Estimates from a network trained on simulations for materials that may not exist (not first-principles results)

crystal, space group, case, method, remark, result
BaSrTiSiO6, P-1, at 300 K, ML-r²SCAN, -, lattice thermal conductivity in 100 nm grains 2.04 W/(m K)
O-terminated diamond(111)–RuB2 interface, -, -, ML-r²SCAN with HSE06 band edges, this method failed a lab check, hole barrier 2.11 eV
Fe8In8Mg21N32Zn3, P21/m, -, ML-r²SCANh, -, volume 12.0 Å³ per atom
FrLuNb2O7, P4/mmm, -, ML-r²SCAN shifted to the HSE06 gap, -, onset of direct absorption at 10 per μm 4.85 eV
LaMgSi3, I-4m2, -, ML-r²SCAN, -, lowest plasmon 14.4 eV
Zr8Ni14Rh7Au7N14, P2/m, -, ML-r²SCAN, -, lowest plasma frequency 1.27 eV
Ag8O27Ru8, P-4m2, neutral oxygen monovacancy, ML-r²SCAN, -, change of the net moment by a vacancy 0.020 μB
Al2Fe3Si3, P-1, silicon-on-aluminum antisite defect, ML-DD-RSH-CAM, further charges may be stable, transition level below conduction band (+1/0) 0.11 eV
CoInS7Y3, P63, -, ML-r²SCAN, -, density 4.29 g/cm³
HfNa3S8Sc3, R-3m, -, ML-r²SCAN+rVV10, -, predicted least direct gap 1.92 eV
IrGe(001) on Cu2CdSiS4(010), -, -, ML-r²SCAN+rVV10, -, shortest distance across 2.33 Å
CsKSb2Se4, C2, -, ML-r²SCAN+rVV10, -, hole density of states mass 2.43 m_e